{"compound": "AgCuNd2", "space_group": "Amm2", "method": "ML-r2SCAN meta-GGA", "reflectance (dip in reflectance) [%]": 38.9}
{"compound": "Ba2Pt6GaSi", "space_group": "C2/m", "method": "ML-r2SCAN meta-GGA", "reflectance (dip in reflectance) [%]": 48.4}
{"compound": "Al2CuF", "space_group": "R3m", "method": "ML-r2SCAN meta-GGA", "reflectance (dip in reflectance) [%]": 55.0}
{"compound": "Al4AuMo3Y2", "space_group": "Fmmm", "method": "ML-r2SCAN meta-GGA", "reflectance (dip in reflectance) [%]": 50.5}
{"compound": "BiMg2S", "space_group": "R-3m", "method": "ML-r2SCAN meta-GGA", "reflectance (dip in reflectance) [%]": 26.9}
{"compound": "BiSe8Y4", "space_group": "F-43m", "method": "ML-r²SCAN+rVV10", "reflectance (dip in reflectance) [%]": 19.2}
{"compound": "MgMn4Sn6", "space_group": "I-42m", "method": "ML-r2SCAN meta-GGA", "reflectance (dip in reflectance) [%]": 54.5}
{"compound": "Hf3MnPd2Ti3", "space_group": "P-62m", "method": "ML-r2SCAN meta-GGA", "reflectance (dip in reflectance) [%]": 49.0}